amorphous tantalum silicon tellurium oxide (Ta₀.₅₃Si₀.₂₅Te₀.₂₂O₂.₂₆₅) | ML-r2SCAN+rVV10 (remark: a learned potential made the glass) | formation energy per atom (E_form) -2.61 eV atom⁻¹
amorphous hafnium lanthanum silicon barium oxide (Hf₀.₅₂La₀.₂₉Si₀.₁Ba₀.₀₉O₁.₇₆₅) | ML-r2SCAN+rVV10 (remark: a learned potential made the glass) | formation energy per atom (E_form) -3.65 eV atom⁻¹
amorphous Ca68Si32 oxide | ML-r2SCAN+rVV10 (remark: a learned potential made the glass) | formation energy per atom (E_form) -3.25 eV atom⁻¹
amorphous Si33W26Zn26Ga15 oxide | ML-r2SCAN+rVV10 (remark: a learned potential made the glass) | formation energy per atom (E_form) -2.31 eV atom⁻¹
amorphous As33Sn30In19Hf18 oxide | ML-r2SCAN+rVV10 (remark: a learned potential made the glass) | formation energy per atom (E_form) -2.08 eV atom⁻¹
amorphous HZO (Hf:Zr = 86:14) | ML-r2SCAN+rVV10 (remark: a learned potential made the glass) | formation energy per atom (E_form) -3.73 eV atom⁻¹
amorphous In-S-Te (35 at.% S and 18 at.% Te, balance In) | ML-r2SCAN+rVV10 (remark: a learned potential made the glass) | formation energy per atom (E_form) -0.48 eV atom⁻¹
amorphous Fe-W-B-P (22 at.% W, 7 at.% B and 3 at.% P, balance Fe) | ML-DFT-r2SCAN (remark: a learned potential made the glass) | formation energy per atom (E_form) 0.20 eV atom⁻¹
amorphous zinc tin tellurium oxide (Zn₀.₆₃Sn₀.₂₇Te₀.₁O₁.₃₇) | ML-r2SCAN+rVV10 (remark: a learned potential made the glass) | formation energy per atom (E_form) -1.64 eV atom⁻¹
amorphous B₀.₆₃₃N₀.₃₆₇:H (10 at.% H, mass density 1.816 g cm⁻³) | ML-r2SCAN+rVV10 (remark: a learned potential made the glass) | formation energy per atom (E_form) -0.57 eV atom⁻¹
amorphous SiBON (33.7 at.% Si, 5.5 at.% B, 31 at.% O and 29.8 at.% N) | ML-r2SCAN+rVV10 (remark: a learned potential made the glass) | formation energy per atom (E_form) -1.88 eV atom⁻¹
amorphous Ge51As6Te43 | ML-r2SCAN+rVV10 (remark: a learned potential made the glass) | formation energy per atom (E_form) 0.09 eV atom⁻¹